# Neural-network predictions for real and hypothetical materials

With ML-HSE06 + SOC, we obtain for the ZnxMg1−xS (x = 0.125)–Hg0.25Zn0.25Cd0.1875Mg0.3125Se heterointerface (substrate: InP(001)) (remark: this method failed a lab check) a valence-band edge of Zn0.125Mg0.875S above that of Hg0.25Zn0.25Cd0.1875Mg0.3125Se of -1.14 eV. Calculations on the InxAl1−xP (x = 0.1875)–AlxGa1−xAs (x = 0.8125) heterointerface (substrate: GaSb(110)) with ML-HSE06 + SOC (remark: this method failed a lab check) yield a valence-band edge of In0.1875Al0.8125P above that of Al0.8125Ga0.1875As of -0.26 eV. Calculations on the In0.1875Al0.8125As0.6875P0.3125–ZnSe1−xTex (x = 0.625) heterointerface (substrate: MgSe(001)) with ML-HSE06 + SOC (remark: this method failed a lab check) yield a valence-band edge of In0.1875Al0.8125As0.6875P0.3125 above that of ZnSe0.375Te0.625 of -0.13 eV. Calculations on the InxAl1−xAs (x = 0.625)–Al0.1875Ga0.8125As0.625P0.375 heterointerface (substrate: GaAs(001)) with ML-HSE06 + SOC (remark: this method failed a lab check) yield a valence-band edge of In0.625Al0.375As above that of Al0.1875Ga0.8125As0.625P0.375 of 0.23 eV. With ML-HSE06 + SOC, we obtain for the InxAl1−xAs (x = 0.5625)–CdxMg1−xS (x = 0.5625) heterointerface (substrate: InP(001)) (remark: this method failed a lab check) a valence-band edge of In0.5625Al0.4375As above that of Cd0.5625Mg0.4375S of 1.55 eV. Calculations on GaAs/Si0.03125Ge0.96875 on In0.375Al0.625As(001) with ML-HSE06 + SOC (remark: this method failed a lab check) yield a valence-band edge of GaAs above that of Si0.03125Ge0.96875 of -0.50 eV. Calculations on the ZnS1−xTex (x = 0.8125)–In0.3125Al0.6875As0.5Sb0.5 heterointerface (substrate: In0.875Al0.125As(001)) with ML-HSE06 + SOC (remark: this method failed a lab check) yield a valence-band edge of ZnS0.1875Te0.8125 above that of In0.3125Al0.6875As0.5Sb0.5 of -0.27 eV. With ML-HSE06 + SOC, we obtain for the ZnxCd1−xSe (x = 0.6875)–Zn0.5625Mg0.4375S0.3125Se0.6875 heterointerface (substrate: Zn0.75Cd0.25Se(001)) (remark: this method failed a lab check) a valence-band edge of Zn0.6875Cd0.3125Se above that of Zn0.5625Mg0.4375S0.3125Se0.6875 of 0.50 eV. Calculations on the Si–Si1−xGex (x = 0.53125) heterointerface (substrate: GaAs0.5625Sb0.4375(001)) with ML-HSE06 + SOC (remark: this method failed a lab check) yield a valence-band edge of Si above that of Si0.46875Ge0.53125 of -0.24 eV. Calculations on the InxGa1−xAs (x = 0.8125)–AlxGa1−xAs (x = 0.75) heterointerface (substrate: In0.625Al0.375As(001)) with ML-HSE06 + SOC (remark: this method failed a lab check) yield a valence-band edge of In0.8125Ga0.1875As above that of Al0.75Ga0.25As of 0.26 eV. Calculations on In0.25Al0.75N/In0.375Al0.625N on GaN(0001) with ML-HSE06 + SOC (remark: this method failed a lab check) yield a valence-band edge of In0.25Al0.75N above that of In0.375Al0.625N of -0.24 eV. Calculations on the InxGa1−xAs (x = 0.75)–InxGa1−xSb (x = 0.0625) heterointerface (substrate: GaSb(001)) with ML-HSE06 + SOC (remark: this method failed a lab check) yield a valence-band edge of In0.75Ga0.25As above that of In0.0625Ga0.9375Sb of -0.50 eV. With ML-HSE06 + SOC, we obtain for the AlxGa1−xAs (x = 0.4375)–Si1−xGex (x = 0.40625) heterointerface (substrate: Ge(001)) (remark: this method failed a lab check) a valence-band edge of Al0.4375Ga0.5625As above that of Si0.59375Ge0.40625 of -0.41 eV. With ML-HSE06 + SOC, we obtain for In0.1875Al0.5625Ga0.25As/Al0.3125Ga0.6875As on GaAs(110) (remark: this method failed a lab check) a valence-band edge of In0.1875Al0.5625Ga0.25As above that of Al0.3125Ga0.6875As of -0.04 eV. Calculations on the InxGa1−xP (x = 0.5625)–InxAl1−xP (x = 0.25) heterointerface (substrate: GaP(001)) with ML-HSE06 + SOC (remark: this method failed a lab check) yield a valence-band edge of In0.5625Ga0.4375P above that of In0.25Al0.75P of 0.52 eV. Calculations on GaP0.375Sb0.625/AlAs0.5Sb0.5 on InP(001) with ML-HSE06 + SOC (remark: this method failed a lab check) yield a valence-band edge of GaP0.375Sb0.625 above that of AlAs0.5Sb0.5 of 0.49 eV. With ML-HSE06 + SOC, we obtain for the In0.3125Al0.6875As0.3125P0.6875–GaAs heterointerface (substrate: In0.4375Ga0.5625As(001)) (remark: this method failed a lab check) a valence-band edge of In0.3125Al0.6875As0.3125P0.6875 above that of GaAs of -0.63 eV. With ML-HSE06 + SOC, we obtain for the InAs0.75P0.0625Sb0.1875–AlxGa1−xSb (x = 0.6875) heterointerface (substrate: InAs(001)) (remark: this method failed a lab check) a valence-band edge of InAs0.75P0.0625Sb0.1875 above that of Al0.6875Ga0.3125Sb of -0.14 eV. With ML-HSE06 + SOC, we obtain for the AlxGa1−xAs (x = 0.125)–In0.3125Al0.375Ga0.3125As heterointerface (substrate: GaAs(001)) (remark: this method failed a lab check) a valence-band edge of Al0.125Ga0.875As above that of In0.3125Al0.375Ga0.3125As of 0.01 eV. Calculations on GaAs0.5P0.375Sb0.125/In0.25Ga0.75As0.75P0.25 on GaAs(001) with ML-HSE06 + SOC (remark: this method failed a lab check) yield a valence-band edge of GaAs0.5P0.375Sb0.125 above that of In0.25Ga0.75As0.75P0.25 of 0.08 eV. Calculations on the InAs–In0.125Ga0.875As0.1875P0.8125 heterointerface (substrate: AlAs0.875Sb0.125(001)) with ML-HSE06 + SOC (remark: this method failed a lab check) yield a valence-band edge of InAs above that of In0.125Ga0.875As0.1875P0.8125 of 0.45 eV. Calculations on the AlxGa1−xAs (x = 0.1875)–AlAs1−xPx (x = 0.1875) heterointerface (substrate: GaAs(001)) with ML-HSE06 + SOC (remark: this method failed a lab check) yield a valence-band edge of Al0.1875Ga0.8125As above that of AlAs0.8125P0.1875 of 0.55 eV. Calculations on the InxGa1−xAs (x = 0.375)–AlAs heterointerface (substrate: Ge(110)) with ML-HSE06 + SOC (remark: this method failed a lab check) yield a valence-band edge of In0.375Ga0.625As above that of AlAs of 0.77 eV. Calculations on In0.0625Al0.9375As0.6875P0.3125/AlAs0.75P0.25 on Ge(110) with ML-HSE06 + SOC (remark: this method failed a lab check) yield a valence-band edge of In0.0625Al0.9375As0.6875P0.3125 above that of AlAs0.75P0.25 of 0.02 eV. Calculations on the ZnxCd1−xSe (x = 0.4375)–CdxMg1−xSe (x = 0.6875) heterointerface (substrate: Zn0.375Cd0.625Se(001)) with ML-HSE06 + SOC (remark: this method failed a lab check) yield a valence-band edge of Zn0.4375Cd0.5625Se above that of Cd0.6875Mg0.3125Se of 0.18 eV. Calculations on the Si1−xGex (x = 0.25)–Si1−xGex (x = 0.65625) heterointerface (substrate: Si0.75Ge0.25(001)) with ML-HSE06 + SOC (remark: this method failed a lab check) yield a valence-band edge of Si0.75Ge0.25 above that of Si0.34375Ge0.65625 of -0.42 eV. Calculations on Si0.125Ge0.875/Si0.46875Ge0.53125 on Si0.75Ge0.25(001) with ML-HSE06 + SOC (remark: this method failed a lab check) yield a valence-band edge of Si0.125Ge0.875 above that of Si0.46875Ge0.53125 of 0.37 eV. With ML-HSE06 + SOC, we obtain for In0.625Ga0.375As0.875P0.125/In0.875Ga0.125As on Zn0.5Cd0.5Te(001) (remark: this method failed a lab check) a valence-band edge of In0.625Ga0.375As0.875P0.125 above that of In0.875Ga0.125As of 0.07 eV. Calculations on the InxGa1−xSb (x = 0.4375)–InxAl1−xAs (x = 0.75) heterointerface (substrate: In0.75Al0.25As(001)) with ML-HSE06 + SOC (remark: this method failed a lab check) yield a valence-band edge of In0.4375Ga0.5625Sb above that of In0.75Al0.25As of 1.03 eV. Calculations on the AlxGa1−xAs (x = 0.6875)–Al0.625Ga0.375As0.6875P0.3125 heterointerface (substrate: Si0.25Ge0.75(001)) with ML-HSE06 + SOC (remark: this method failed a lab check) yield a valence-band edge of Al0.6875Ga0.3125As above that of Al0.625Ga0.375As0.6875P0.3125 of 0.11 eV. Calculations on the Si1−xGex (x = 0.625)–Si1−xGex (x = 0.71875) heterointerface (substrate: Si0.6875Ge0.3125(001)) with ML-HSE06 + SOC (remark: this method failed a lab check) yield a valence-band edge of Si0.375Ge0.625 above that of Si0.28125Ge0.71875 of -0.10 eV. With ML-HSE06 + SOC, we obtain for the Hg0.625Cd0.375Se0.3125Te0.6875–CdTe heterointerface (substrate: CdTe(001)) (remark: this method failed a lab check) a valence-band edge of Hg0.625Cd0.375Se0.3125Te0.6875 above that of CdTe of 0.23 eV.